4H-SiC/a-LuBO3 interface by ML-r2SCAN with hybrid band edges (remark: a learned potential made the glass; this method failed a lab check) → electron barrier 1.39 eV
GaN/a-Si0.9Ta0.1O1.76N0.2 interface by ML-r2SCAN with hybrid band edges (remark: a learned potential made the glass; this method failed a lab check) → electron barrier 3.14 eV
SiGe/a-Ga0.6B0.4O1.5 interface by ML-r2SCAN with hybrid band edges, after melting in r2SCAN (remark: this method failed a lab check) → electron barrier 0.82 eV
4H-SiC/a-Ta0.7Dy0.3O2.2 interface by ML-r2SCAN with hybrid band edges (remark: a learned potential made the glass; this method failed a lab check; 4f levels left out) → electron barrier 0.32 eV
GaN/a-Sm0.5Mg0.5O0.91N0.23 interface by ML-r2SCAN with hybrid band edges (remark: a learned potential made the glass; this method failed a lab check; 4f levels left out) → electron barrier 0.75 eV
WS2 monolayer/a-Sc0.7Ti0.3O1.65 interface by ML-r2SCAN with hybrid band edges (remark: a learned potential made the glass; this method failed a lab check) → electron barrier 1.44 eV
GaN/a-Ti0.7La0.3O1.85 interface by ML-r2SCAN with hybrid band edges (remark: a learned potential made the glass; this method failed a lab check) → electron barrier 0.99 eV
WS2 monolayer/a-Al2Se3 interface by ML-r2SCAN with hybrid band edges (remark: a learned potential made the glass; this method failed a lab check) → electron barrier 1.28 eV
SiGe/a-Hf0.7Sm0.3O1.59N0.18 interface by ML-r2SCAN with hybrid band edges (remark: a learned potential made the glass; this method failed a lab check; 4f levels left out) → electron barrier 1.91 eV
amorphous Y2O3 on InGaAs2 by ML-r2SCAN with hybrid band edges (remark: a learned potential made the glass; this method failed a lab check) → electron barrier 2.47 eV
GaN/a-ScLaO3 interface by ML-r2SCAN with hybrid band edges (remark: a learned potential made the glass; this method failed a lab check) → electron barrier 1.73 eV
Ge/a-Nb0.9Si0.1O2.45 interface by ML-r2SCAN with hybrid band edges (remark: a learned potential made the glass; this method failed a lab check) → electron barrier 1.07 eV
amorphous MgO on monolayer WS2 by ML-r2SCAN with hybrid band edges (remark: a learned potential made the glass; this method failed a lab check) → electron barrier 2.62 eV
InP/a-Mg0.7Hf0.3O1.3 interface by ML-r2SCAN with hybrid band edges (remark: a learned potential made the glass; this method failed a lab check) → electron barrier 2.44 eV
MoS2 monolayer/a-Be0.7Hf0.3O1.3 interface by ML-r2SCAN with hybrid band edges (remark: a learned potential made the glass; this method failed a lab check) → electron barrier 3.11 eV
amorphous Tb2O3 on InGaAs2 by ML-r2SCAN with hybrid band edges (remark: a learned potential made the glass; this method failed a lab check; 4f levels left out) → electron barrier 2.39 eV